| compound | theory | remark | EWF [eV] |
|---|---|---|---|
| crystalline NiOs on amorphous HfO2 | ML-r2SCAN meta-GGA | a learned potential made the glass; this method failed a lab check | 4.65 |
| Pb3Y/amorphous ZrO2 interface | ML-r2SCAN meta-GGA | a learned potential made the glass; this method failed a lab check | 3.67 |
| CrRh on amorphous HfSiO4 | ML-r2SCAN meta-GGA | a learned potential made the glass; this method failed a lab check | 4.57 |
| Rh3Hf/amorphous HfSiO4 interface | ML-r2SCAN meta-GGA | a learned potential made the glass; this method failed a lab check | 4.57 |